Estimates for ideal, clean interfaces

Within ML-r2SCAN+rVV10, PrHg(110) on a Ni3B(011) substrate is found to have an interface separation energy of 3.4 J m-2. Within ML-r2SCAN+rVV10, CoGe(001) on a GaAs(100) substrate (remark: this method failed a lab check: work of separation) is found to have an interface separation energy of 2.7 J m-2. TiGe2(010) on a Cu(110) substrate was studied in ML-r2SCAN+rVV10, where its interface separation energy equals 2.6 J m-2. PbS(100) on a cubic HfO2(111) substrate was studied in ML-r2SCAN+rVV10, where its interface separation energy equals 0.5 J m-2. Within ML-r2SCAN+rVV10, Pnma SrCaGe(001) on R-3 Y6WO12(10-11) is found to have an interface separation energy of 1.4 J m-2. Within ML-r2SCAN+rVV10, LaH2(111) on a Tm(10-10) substrate is found to have an interface separation energy of 1.7 J m-2. Within ML-r2SCAN+rVV10, V(110)/CeO2(111) (remark: this method failed a lab check: a work of adhesion's change between two substrates) is found to have a work of interfacial separation per unit area of 3.5 J m-2. Within ML-r2SCAN+rVV10, P63/mmc Ti3Al(10-10) on Fm-3m Ir(111) is found to have an interface separation energy of 5.7 J m-2. Within ML-r2SCAN+rVV10, InP(100) on a NaInSe2(10-14) substrate is found to have an interface separation energy of 0.8 J m-2. Within ML-r2SCAN+rVV10, MgB2(10-11) on a Sr4P2O(001) substrate (remark: this method failed a lab check: work of separation) is found to have an interface separation energy of 0.9 J m-2. Within ML-r2SCAN+rVV10, SrBiO3(010) on a ScNiSb(110) substrate is found to have an interface separation energy of 3 J m-2. Within ML-r2SCAN+rVV10, ZnWO4(110) on a GaAs(110) substrate is found to have an interface separation energy of 0.7 J m-2.